A fitted model's guesses for known or invented materials (not simulated directly)

compound, space group, system, method, remark, result
AuCu on Si(001), -, -, ML-r2SCAN with HSE06 band edges, this method failed a lab check, electron barrier 0.62 eV
LiAg(NO3)2, C2/c, -, ML-DFT-HSE06, -, predicted band gap 4.28 eV
Mn3VFe6B9, Pmmn, -, ML-DFT-r2SCAN, -, energy of formation -0.40 eV per atom
PtCr7N16, Amm2, (100) surface plane, ML-DFT-r2SCAN, -, surface energy 1.31 J/m²
"In0.8125Al0.1875As/In0.6875Ga0.3125As0.5P0.5, pseudomorphic on GaSb(001)", -, -, ML-HSE06 + spin-orbit coupling, this method failed a lab check, hole barrier from the first layer into the second -0.06 eV
W5Si3 on top of Cd2SeTe(110), -, -, ML-DFT-r2SCAN, -, interface energy 1.65 J/m²
Sr3Mg3Fe4B3O16, Cc, (100) surface, ML-RPBE, -, adsorption energy of O by RPBE 0.71 eV
Ge3BPt4Au2, I4/mmm, -, ML-DFT-r2SCAN, -, plasma frequency 4.64 eV